| Compound | Space group | System | Theory | Remark | Result |
|---|---|---|---|---|---|
| Cd2SnSiP4 | I-4 | Ga on Sn's site | an ML model of the study of a defect (r2SCAN, against HSE06's band edges) | further charges may be stable | defect formation energy at mid-gap under the most favorable growth conditions 0.11 eV |
| BaNbF7 | Pa-3 | F vacancy, in the growth that favours it most | ML-r2SCAN with HSE06 band edges | further charges may be stable | defect formation energy with EF halfway between the VBM and CBM -1.44 eV |
| MgGaON | Pca21 | S at an interstitial site | an ML model of the study of a defect (r2SCAN, against HSE06's band edges) | further charges may be stable | defect formation energy at mid-gap under the most favorable growth conditions 5.47 eV |
| HZn2NiS4 | I-42m | Zn vacancy, in the growth that favours it most | ML-r2SCAN with HSE06 band edges | further charges may be stable | defect formation energy with EF halfway between the VBM and CBM 1.38 eV |
| Sr2TeF2 | I4/mmm | Zn at an interstitial site, in the growth that favours it most | ML-r2SCAN with HSE06 band edges | further charges may be stable | defect formation energy with EF halfway between the VBM and CBM 2.84 eV |
| AsCuPdSe3 | P212121 | Pd-on-Cu antisite, in the growth that favours it most | ML-r2SCAN with HSE06 band edges | further charges may be stable | defect formation energy with EF halfway between the VBM and CBM 0.87 eV |
| Be3ZnSi4P8 | I-42d | Fe substituting for Si, in the growth that favours it most | ML-r2SCAN with HSE06 band edges | further charges may be stable | defect formation energy with EF halfway between the VBM and CBM 1.88 eV |
| CuBF4 | P21/c | F vacancy, in the growth that favours it most | ML-r2SCAN with HSE06 band edges | further charges may be stable | defect formation energy with EF halfway between the VBM and CBM 2.19 eV |
| columbite-(Mn) (MnNb2O6) | - | Ti substituting for Nb, in the growth that favours it most | ML-r2SCAN with HSE06 band edges | further charges may be stable | defect formation energy with EF halfway between the VBM and CBM -0.30 eV |
| NdBiHf2O7 | Cc | Bi-on-Nd antisite, in the growth that favours it most | ML-r2SCAN with HSE06 band edges | further charges may be stable | defect formation energy with EF halfway between the VBM and CBM 0.13 eV |
| Mg2SeO | P3m1 | Mg self-interstitial, in the growth that favours it most | ML-r2SCAN with HSE06 band edges | further charges may be stable | defect formation energy with EF halfway between the VBM and CBM 0.87 eV |
| In(SeO3)(OH) | P-1 | N substituting for O, in the growth that favours it most | ML-r2SCAN with HSE06 band edges | further charges may be stable | defect formation energy with EF halfway between the VBM and CBM 3.61 eV |